In0.1875Al0.8125As0.8125Sb0.1875/In0.25Al0.75As0.5625Sb0.4375 on InP(001)
functional: ML-HSE06 + spin-orbit coupling
remark: this method failed a lab check
electron barrier from the first layer into the second: 0.1 eV

NaTmS₂(10-11) [R-3m]/CrO₂(100) [P4₂/mnm] junction
functional: ML-r2SCAN+rVV10
remark: this method failed a lab check
work of separation: 1.0 J/m²